Q: What does ML-r²SCAN+rVV10 with HSE06 band edges give for SnSe2(0001) covered by Ni3B(010) (remark: this method failed a lab check)?
A: The Schottky barrier Φ_n is 0.19 eV.

Q: What does ML-r²SCAN+rVV10 give for amorphous Ni79Zr21 oxynitride with 27% N (remark: a learned potential made the glass)?
A: The ΔE_f is -1.55 eV/atom.

Task: estimate the ML-r²SCAN with HSE06's shift result for amorphous Si57Na32Zr11 oxide (remark: a learned potential made the glass; this method failed a lab check).
Answer: predicted Tauc gap 5.85 eV

Task: estimate the ML model of the study of adsorption in HSE06+D4 (starting from r²SCAN's structures) result for SrMg2Sn2O7 (110) (space group C2).
Answer: adsorption energy of hydrogen from HSE06 with the D4 dispersion correction -0.43 eV

Task: estimate the ML-DFT-r2SCAN result for Sc4PdGa3 (space group P4/mmm).
Answer: heat of formation -0.71 eV/atom

Q: What does ML-DFT-r2SCAN give for Sr2Hf3Sc2CuN5 (space group P3m1)?
A: The heat of formation is -1.43 eV/atom.

Q: What does ML-DFT-r2SCAN give for BaPtCuNb (space group R3m)?
A: The heat of formation is -0.33 eV/atom.

Task: estimate the ML-DFT-r2SCAN result for SrLa2WO7 (space group P21/c).
Answer: electron effective mass m* 3.8 m_0

Q: What does ML-DFT-r2SCAN give for ordered Cs0.5Rb1.5HN (space group C2221)?
A: The shear elastic modulus is 6.0 GPa.

Q: What does ML-DFT-HSE06 give for FeMo3S8 (space group P-6)?
A: The predicted band gap is 0.90 eV.

Task: estimate the ML-r²SCAN+rVV10 result for the (114) surface of Ti5Se8 (space group Immm).
Answer: E_surf 0.54 J m-2

Q: What does ML-DFT-r2SCAN give for CaZnTeS (space group R3m) (at 300 kelvin)?
A: The lattice thermal conductivity without isotope scattering is 3.7 W/(m K).

Q: What does an ML model of a dielectric-dependent hybrid+SOC give for β-Al1.5In0.5O3/β-Al0.25In0.25Ga1.5O3 on β-Ga2O3(001) (remark: this method failed a lab check)?
A: The conduction band offset ΔE_c (positive if lower in β-Al1.5In0.5O3) is -0.77 eV.

Task: estimate the ML-DFT-r2SCAN result for the (001) surface of ScNbN2 (space group P-1).
Answer: DFT-r2SCAN adsorption energy of atomic hydrogen -0.12 eV

Q: What does ML-DFT-r2SCAN give for ScAgPb2C10O14 (space group P-1)?
A: The static dielectric constant ε_0 is 9.3.

Q: What does ML-r²SCAN on a learned potential's paths give for B diffusing interstitially in Co6Ge2B (space group Amm2) (path: the easiest)?
A: The activation energy for migration is 1.10 eV.